# Output of a DFT surrogate for materials that may not exist (not calculations)

Sc$_3$In/AlN(000$\bar{1}$) interface by ML-r²SCAN → interface energy 0.36 J/m²